Predictions of a model fitted to DFT for possibly hypothetical materials (not calculations):

With ML-r2SCAN with HSE06's shift, we obtain for amorphous Ge17Si19S42Te22 (remark: a learned potential made the glass; this method failed a lab check) an estimated Tauc gap of 1.24 eV. With ML-r2SCAN with HSE06's shift, we obtain for glassy W$_{6}$Te$_{94}$ (remark: a learned potential made the glass; this method failed a lab check) an estimated Tauc gap of 0.53 eV. Calculations on amorphous Ge17Se37Te46 with ML-r2SCAN with HSE06's shift (remark: a learned potential made the glass; this method failed a lab check) yield an estimated Tauc gap of 0.92 eV. Calculations on glassy Sb$_{26}$Ge$_{19}$Te$_{41}$Si$_{14}$ with ML-r2SCAN with HSE06's shift (remark: a learned potential made the glass; this method failed a lab check) yield an estimated Tauc gap of 0.56 eV. With ML-r2SCAN with HSE06's shift, we obtain for amorphous Sb34Si4Te49S13 (remark: a learned potential made the glass; this method failed a lab check) an estimated Tauc gap of 0.84 eV. With ML-r2SCAN with HSE06's shift, we obtain for amorphous Al94Si6 oxynitride with 34% N (remark: a learned potential made the glass; this method failed a lab check) an estimated Tauc gap of 4.58 eV. Calculations on glassy 38.4Y$_{2}$O$_{3}$–33.3SiO$_{2}$–21.7ZrO$_{2}$–6.5Al$_{2}$O$_{3}$ (mol%) with ML-r2SCAN with HSE06's shift (remark: a learned potential made the glass; this method failed a lab check) yield an estimated Tauc gap of 5.64 eV. With ML-r2SCAN with HSE06's shift, we obtain for amorphous Si54B39P7 oxide (remark: a learned potential made the glass; this method failed a lab check) an estimated Tauc gap of 8.12 eV.